Surrogate-model predictions

hexagonal ZnO(10-10)/orthorhombic Ca2Sn(001) interface
functional: ML-predicted r2SCAN+rVV10
work of separation per unit area: 1.82 J/m²

cubic NaCl(110)/trigonal Ho2O2Se(0001) interface
functional: ML-predicted r2SCAN+rVV10
work of separation per unit area: 0.34 J/m²

orthorhombic TaNi3(100)/trigonal SrMg2As2(0001) interface
functional: ML-predicted r2SCAN+rVV10
remark: this method failed a lab check: work of separation
work of separation per unit area: 1.76 J/m²

Pm-3m YPd3(111) on P-3m1 CaI2(0001)
functional: ML-predicted r2SCAN+rVV10
remark: this method failed a lab check: work of separation
work of separation per unit area: 0.49 J/m²

orthorhombic CoB(210)/monoclinic HfTe3(001) interface
functional: ML-predicted r2SCAN+rVV10
work of separation per unit area: 1.02 J/m²

cubic Cu(100)/cubic ZrW2(110) interface
functional: ML-predicted r2SCAN+rVV10
work of separation per unit area: 4.02 J/m²

cubic Fe(111)/rhombohedral CrI3(0001) interface
functional: ML-predicted r2SCAN+rVV10
remark: this method failed a lab check: work of separation
work of separation per unit area: 1.09 J/m²

cubic HoRh(110)/orthorhombic Ag2SiO3(001) interface
functional: ML-predicted r2SCAN+rVV10
remark: this method failed a lab check: work of separation
work of separation per unit area: 3 J/m²

hexagonal Ti2GaC(0001)/cubic SrO(100) interface
functional: ML-predicted r2SCAN+rVV10
remark: this method failed a lab check: work of separation
work of separation per unit area: 0.89 J/m²

La-terminated La2SiO5(010)/Be(0001) interface
functional: ML-predicted r2SCAN+rVV10
remark: this method failed a lab check: a work of adhesion's change between two substrates
interface separation energy: 0.89 J/m²

cubic HfB12(100)/cubic SrO(100) interface
functional: ML-predicted r2SCAN+rVV10
remark: this method failed a lab check: work of separation
work of separation per unit area: 2.2 J/m²

tetragonal Zr3Ge(100)/rhombohedral CdCN2(01-12) interface
functional: ML-predicted r2SCAN+rVV10
remark: this method failed a lab check: work of separation
work of separation per unit area: 2.25 J/m²

orthorhombic RuGa2(111)/cubic AlAs(110) interface
functional: ML-predicted r2SCAN+rVV10
work of separation per unit area: 1.31 J/m²

Fddd Sc2Se3(001) on F-43m GaP(110)
functional: ML-predicted r2SCAN+rVV10
work of separation per unit area: 1.16 J/m²

Pm-3m NdCd(100) on P6/mmm LaZn5(0001)
functional: ML-predicted r2SCAN+rVV10
work of separation per unit area: 2.5 J/m²

cubic CoAl(110)/tetragonal Gd2BiO2(101) interface
functional: ML-predicted r2SCAN+rVV10
work of separation per unit area: 1.46 J/m²

Ti-terminated Ti3SiC2(0001)/Re(0001) interface
functional: ML-predicted r2SCAN+rVV10
remark: this method has passed no lab check, and failed one on pairs that react
interface separation energy: 5.22 J/m²

Pnnm RuP2(010) on Aem2 Bi2TeO5(100)
functional: ML-predicted r2SCAN+rVV10
work of separation per unit area: 0.72 J/m²

F-43m NiMnSb(110) on I-42d CuInSe2(110)
functional: ML-predicted r2SCAN+rVV10
remark: this method failed a lab check: work of separation
work of separation per unit area: 1.47 J/m²

hexagonal HfB2(10-11)/cubic ScF3(100) interface
functional: ML-predicted r2SCAN+rVV10
remark: this method failed a lab check: work of separation
work of separation per unit area: 0.86 J/m²

P6/mmm NbAu2(10-10) on C2/c Cu6Sn5(100)
functional: ML-predicted r2SCAN+rVV10
work of separation per unit area: 3.2 J/m²

cubic Li(110)/orthorhombic CoB(210) interface
functional: ML-predicted r2SCAN+rVV10
work of separation per unit area: 2.61 J/m²

P63/mmc Ti2AlC(0001) on I4/m Ba2CaWO6(101)
functional: ML-predicted r2SCAN+rVV10
remark: this method failed a lab check: work of separation
work of separation per unit area: 1.68 J/m²